Approximate values from a learned model for materials that may not exist:

crystal  symmetry  system  theory  remark  result
cubic Ir(100)/tetragonal AgYTe2(001)  -  -  ML-r2SCAN+rVV10 with HSE06 band edges  this method failed a lab check  electron injection barrier 0.61 eV
BiBeO5P  P3_1, #144  300 K  ML-r2SCAN  -  phonon thermal conductivity of the isotopically pure crystal 2.12 W/(m K)